ZnCuErTe4 (I222) | ML-r2SCAN+rVV10 | bulk modulus 47.5 GPa
Mn2O6SiSn (R3) | ML-r2SCAN+U (remark: without LO-TO splitting) | ω_max(Γ) 733 1/cm
CaInZn (C2/m) | ML-DFT-r2SCAN | ωp 4.42 eV
F8Lu2Sr (C2/m) | ML-DFT-r2SCAN | shear modulus 40.2 GPa
BeSe4Zn3 (I-42m) | ML-B3LYP | static relative permittivity 8.9
non-crystalline (SnO2)0.63(SiO2)0.22(ZnO)0.15 | ML-r2SCAN+rVV10 (remark: a learned potential made the glass) | density (d) 5.50 g/cc
(112) FeGa5Mn2MoZn5 surface (P21/m) | ML-DFT-r2SCAN | surface energy σ 1.15 J/m2
monolayer GaTe/TiS2 | ML-r2SCAN+rVV10 | unrelaxed work of separation W_sep 0.24 J/m2
IrO2 on CdSe(000-1) | ML-r2SCAN with HSE06 band edges (remark: this method failed a lab check) | Schottky barrier Φn 0.54 eV
non-crystalline Al0.76W0.24O1.24N0.413 | ML-r2SCAN with HSE06's shift (remark: a learned potential made the glass; this method failed a lab check) | predicted Tauc gap energy ET 3.79 eV
β-W, Sn at infinite dilution | ML-DFT-r2SCAN | heat of solution with respect to the pure elemental solute 1.64 eV
AlxGa1−xP (x = 0.0625)/In0.4375Al0.25Ga0.3125As0.4375P0.5625 heterojunction, (001) orientation, at the in-plane lattice constant of GaAs | ML-HSE06 + SOC (remark: this method failed a lab check) | Ev(Al0.0625Ga0.9375P) - Ev(In0.4375Al0.25Ga0.3125As0.4375P0.5625) 0.00 eV